Surrogate-model predictions

1. wurtzite AlN, S_N-W_Al: ML-predicted HSE06 pairing energy ((S_N–W_Al)^-1 from S_N^0 + W_Al^-1, energy cost of separating the pair) 1.92 eV
2. α-quartz SiO2 [P3221], Ba on Si's site next to P on Si's site: estimated HSE06 pairing energy ((Ba_Si–P_Si)^+2 from Ba_Si^+1 + P_Si^+1, energy cost of separating the pair) 0.57 eV
3. sphalerite (SZn), Ga_Zn-Si_Zn: ML-HSE06 (remark: shallow levels aren't counted) (+3/+1) CTL above the VBM 1.92 eV
4. 2H-Se2W, Hf_W-H_i: surrogate HSE06 pairing energy (Fermi energy at mid-gap, energy cost of separating the pair) 1.12 eV
5. 3C-CSi, Cl_C-Sb_C: ML-estimated HSE06 (remark: shallow levels aren't counted) (+3/+2) CTL below the CBM 0.98 eV
6. ordered Hf0.5Zr0.5O2 [No. 7], In_Hf-N_O, ordered arrangement of the alloy atoms: ML-predicted HSE06 pairing energy ((In_Hf–N_O)^+2 from In_Hf^-1 + N_O^+3, energy cost of separating the pair) 1.03 eV
7. cubic O3Y2, Be_Y-Fe_i: estimated HSE06 (remark: shallow levels aren't counted) (-1/-2) CTL above the VBM 5.48 eV
8. θ-Al2O3, Mn_i migration, 4+ charge state: estimated r2SCAN migration barrier 1.6 eV
9. cubic O3Sc2 [No. 206], Hf_Sc-Cu_i: estimated HSE06 pairing energy ((Hf_Sc–Cu_i)^0 from Hf_Sc^+1 + Cu_i^-1, energy cost of separating the pair) 0.76 eV
10. HfO4Si [No. 141], P_Si-Ta_Hf: ML-estimated HSE06 pairing energy ((P_Si–Ta_Hf)^-1 from P_Si^-1 + Ta_Hf^0, energy cost of separating the pair) 0.92 eV
11. sphalerite-type CdTe, Br_Te-H_i: ML-predicted HSE06 pairing energy ((Br_Te–H_i)^0 from Br_Te^+1 + H_i^-1, energy cost of separating the pair) 0.88 eV
12. anatase O2Ti, Sn_i migration, 2+ charge state: estimated HSE06 migration barrier 1.37 eV